Machine-learning estimates, not calculations

Cmcm ScSi(111) on Pm-3m YZn(100) by ML-r²SCAN+rVV10 => ideal work of separation 2.24 J/m^2
P6/mmm YSi2(11-20)/P63/mmc Mg3BN3(10-10) by ML-r²SCAN+rVV10 (remark: this method failed a lab check: work of separation) => ideal work of separation 1.2 J/m^2
Cmcm CrB(010) on Pc Ag2ZnSiS4(010) by ML-r²SCAN+rVV10 (remark: this method failed a lab check: work of separation) => ideal work of separation 1.9 J/m^2
Pna21 CdP2(010)/Pbca HfO2(010) by ML-r²SCAN+rVV10 => ideal work of separation 0.71 J/m^2
P4/nmm CuMnAs(001)/Fm-3m KF(100) by ML-r²SCAN+rVV10 (remark: this method failed a lab check: work of separation) => ideal work of separation 0.46 J/m^2
Pm-3m LaPd3(110)/I-42d CdGeAs2(110) by ML-r²SCAN+rVV10 (remark: this method failed a lab check: work of separation) => ideal work of separation 2.23 J/m^2
I4/mcm Ni2B(101)/F-43m GaP(110) by ML-r²SCAN+rVV10 (remark: this method failed a lab check: work of separation) => ideal work of separation 2.31 J/m^2
I-4 Zr3Te(100)/Pm-3m Fe4N(100) by ML-r²SCAN+rVV10 => ideal work of separation 3.32 J/m^2
I-42d ZnSnAs2(110)/P-43n Ag3PO4(110) by ML-r²SCAN+rVV10 => ideal work of separation 1.05 J/m^2
Pcca BiGaO3(001) on R-3m Sr3V2O8(01-12) by ML-r²SCAN+rVV10 => ideal work of separation 0.85 J/m^2
Pm-3m VTc(111)/Cmcm ScGe(001) by ML-r²SCAN+rVV10 => ideal work of separation 3.72 J/m^2
Fm-3m Pt(100)/P63/mmc Be(0001) by ML-r²SCAN+rVV10 => ideal work of separation 5.25 J/m^2